Calculated results with some random noise added

approximate HSE predicts that a Zr–vacancy defect pair (ZrHf–VHf) in monoclinic HfO2 (No. 14) (remark: the host may rearrange around Zr_Hf–v_Hf(+1); a lower state of Zr_Hf–v_Hf(+1) may be missing; v_Hf(+1) can rearrange into a lower defect; the host may rearrange around v_Hf(+1); a lower state of v_Hf(+1) may be missing) has a pairing energy (Fermi level at the host's own trapped hole's level, energy released on pairing) of 0.02 eV.
approximate HSE predicts that a Si–O defect pair (Si_Ga–O_i) in ZnGaInO4 (No. 10) (ordered mixed crystal) has a pairing energy (neutral pair from neutral constituents, energy released on pairing) of 1.23 eV.
approximate HSE predicts that a Hf–P defect pair (HfGe–PGe) in α-quartz GeO2 (No. 152) has a pairing energy (neutral pair from neutral constituents, energy released on pairing) of 0.12 eV.
approximate HSE gives a N–P defect pair (NTe–PTe) in ZnTe (remark: the host may rearrange around N_Te–P_Te(+2)) a pairing energy ((N_Te-P_Te)•• from N_Te′ + P_Te′ + 4 h⁺, energy released on pairing) of 0.96 eV.
approximate HSE predicts that Ge on Al's site next to Mg on Al's site in alpha-Al2O3 (R-3c) (remark: some electrons of Ge_Al–Mg_Al(-3) may be the host's own) has a pairing energy ((Ge_Al-Mg_Al)′′′ from Ge_Al′′ + Mg_Al′, energy released on pairing) of -0.9 eV.
approximate HSE predicts that a C–C defect pair (C_Si–C_i) in Si has a pairing energy (neutral pair from neutral constituents, energy released on pairing) of 0.99 eV.
approximate HSE gives Sr on La's site next to interstitial H in rhombohedral LaAlO3 (R-3c) a pairing energy ((Sr_La-H_i)• from Sr_La× + H_i•, energy released on pairing) of 0.34 eV.
approximate HSE gives Ge on Y's site next to Zr on Y's site in cubic Y2O3 (Ia-3) a pairing energy ((Ge_Y-Zr_Y)•• from Ge_Y• + Zr_Y•, energy released on pairing) of -0.22 eV.
approximate HSE gives a Mg–Li defect pair (Mg_Si–Li_i) in alpha-quartz SiO2 (remark: the host may rearrange around Mg_Si–Li_i(+2); the host may rearrange around Mg_Si(+1); a lower state of Mg_Si(+1) may be missing) a pairing energy (Fermi energy at the valence band edge, energy released on pairing) of 0.27 eV.
approximate HSE predicts that an Al–Na defect pair (AlZn–NaZn) in zincblende ZnS has a pairing energy ((Al_Zn-Na_Zn)× from Al_Zn• + Na_Zn′, energy released on pairing) of 0.41 eV.
approximate HSE gives O on N's site next to interstitial H in beta-Si3N4 (P63/m) (remark: the host may rearrange around O_N–H_i(0)) a pairing energy ((O_N-H_i)× from O_N• + H_i′, energy released on pairing) of 2.91 eV.
approximate HSE gives B on Si's site next to interstitial H in Si2N2O (Cmc21) a pairing energy (neutral pair from neutral constituents, energy released on pairing) of 4.92 eV.
approximate HSE gives a P–Sb defect pair (PGe–SbSi) in zincblende Si0.5Ge0.5 (No. 216) (ordered mixed crystal) a pairing energy ((P_Ge-Sb_Si)• from P_Ge• + Sb_Si• + e⁻, energy released on pairing) of -0.12 eV.
approximate HSE predicts that a N–N defect pair (NO–NO) in HfSiO4 (No. 141) has a pairing energy (neutral pair from neutral constituents, energy released on pairing) of 0.95 eV.
approximate HSE gives a Mg–O defect pair (MgGa–OP) in GaP a pairing energy ((Mg_Ga-O_P)′ from Mg_Ga′ + O_P×, energy released on pairing) of 1.52 eV.
approximate HSE predicts that a Ga–Mg defect pair (GaSi–MgSi) in 4H-SiC has a pairing energy ((Ga_Si-Mg_Si)′′′ from Ga_Si′ + Mg_Si′′, energy released on pairing) of -0.94 eV.
approximate HSE predicts that a Mg–vacancy defect pair (MgHf–VO) in ordered Hf0.5Zr0.5O2 (No. 7) (ordered mixed crystal) has a pairing energy ((Mg_Hf-V_O)′′ from Mg_Hf′′ + V_O×, energy released on pairing) of 0.01 eV.
approximate HSE predicts that Si on Zr's site next to Sr on Zr's site in monoclinic ZrO2 (P21/c) (remark: the host may rearrange around Si_Zr–Sr_Zr(0); the host may rearrange around Sr_Zr(0)) has a pairing energy (neutral pair from neutral constituents, energy released on pairing) of 1.34 eV.
approximate HSE gives a N–Zn defect pair (NO–ZnSn) in rutile SnO2 (remark: N_O–Zn_Sn(+5) may not be converged; N_O(+4) may not be converged; the host may rearrange around N_O(+4)) a pairing energy ((N_O-Zn_Sn)••••• from N_O•••• + Zn_Sn•, energy released on pairing) of 4.81 eV.
approximate HSE gives a Mg–Zn defect pair (MgGa–ZnGa) in GaAs a pairing energy (Fermi energy at the conduction band edge, energy released on pairing) of -0.6 eV.
approximate HSE gives a vacancy–H defect pair (V_W–H_i) in 2H-WSe2 a pairing energy (neutral pair from neutral constituents, energy released on pairing) of 1.23 eV.
approximate HSE gives a Be–Si defect pair (BeGa–SiIn) in CuAu-I ordered In0.5Ga0.5As (No. 115) (ordered mixed crystal) a pairing energy ((Be_Ga-Si_In)× from Be_Ga′ + Si_In•, energy released on pairing) of 0.59 eV.
approximate HSE gives a C–S defect pair (CN–SN) in AlN a pairing energy (neutral pair from neutral constituents, energy released on pairing) of 4.21 eV.
approximate HSE predicts that an As–H defect pair (As_B–H_i) in cubic BAs has a pairing energy (Fermi energy at mid-gap, energy released on pairing) of 1.94 eV.
approximate HSE gives C on S's site next to C on S's site in 2H-MoS2 (P63/mmc) a pairing energy (neutral pair from neutral constituents, energy released on pairing) of 1.24 eV.
approximate HSE predicts that a F–vacancy defect pair (FO–VBe) in wurtzite BeO has a pairing energy ((F_O-V_Be)′ from F_O• + V_Be′′, energy released on pairing) of 2.3 eV.
approximate HSE predicts that a B–F defect pair (BGa–FN) in GaN has a pairing energy (neutral pair from neutral constituents, energy released on pairing) of 0.77 eV.
approximate HSE predicts that B on Mg's site next to F on O's site in MgO (Fm-3m) (remark: B_Mg–F_O can rearrange into a lower defect) has a pairing energy ((B_Mg-F_O)× from B_Mg′ + F_O•, energy released on pairing) of 1.24 eV.
approximate HSE gives a Si–Si defect pair (SiSb–SiSb) in GaSb a pairing energy (Fermi energy at the valence band edge, energy released on pairing) of -0.07 eV.
approximate HSE predicts that a Be–Ge defect pair (BeC–GeC) in cubic diamond (C) has a pairing energy ((Be_C-Ge_C)′′ from Be_C′′ + Ge_C×, energy released on pairing) of -0.96 eV.
approximate HSE gives a Mg–vacancy defect pair (MgGa–VGa) in monoclinic Ga2O3 (remark: Mg_Ga–v_Ga(-3) may not be converged; Mg_Ga–v_Ga can rearrange into a lower defect; the host may rearrange around v_Ga(-2); v_Ga can rearrange into a lower defect) a pairing energy ((Mg_Ga-V_Ga)′′′ from Mg_Ga′ + V_Ga′′, energy released on pairing) of -0.29 eV.
approximate HSE predicts that a Fe–vacancy defect pair (FeTi–VO) in antiferrodistortive TiSrO3 (remark: sensitive to the host's soft mode; the perfect host can distort, which the reference lacks) has a pairing energy (neutral pair from neutral constituents, energy released on pairing) of 3.33 eV.